Estimated by a model fitted to DFT

compound & method & remark & ideal work of separation [J/m2] \\
\hline
Cmcm CaTi2O4(001) on Fm-3m ScSb(100) & ML-predicted r2SCAN+rVV10 & - & 1.2 \\
cubic HfW$_{2}$(111)/hexagonal Pt$_{2}$Si$_{3}$(0001) interface & ML-predicted r2SCAN+rVV10 & - & 4.5 \\
Ca(001) on a ZnWO$_{4}$(010) substrate & ML-predicted r2SCAN+rVV10 & this method failed a lab check: a work of adhesion's change between two substrates & 1.9 \\
tetragonal Zr$_{2}$Si(001)/cubic LiTl(100) interface & ML-predicted r2SCAN+rVV10 & - & 2.5 \\
orthorhombic CrB(021)/cubic Xe(111) interface & ML-predicted r2SCAN+rVV10 & this method failed a lab check: work of separation & 0.2 \\
tetragonal CaHCl(001)/tetragonal CaMoO$_{4}$(101) interface & ML-predicted r2SCAN+rVV10 & - & 0.3 \\
cubic HgF$_{2}$(110)/orthorhombic GdScO$_{3}$(100) interface & ML-predicted r2SCAN+rVV10 & - & 2.5 \\
cubic YAg(110)/cubic V(111) interface & ML-predicted r2SCAN+rVV10 & - & 3.1 \\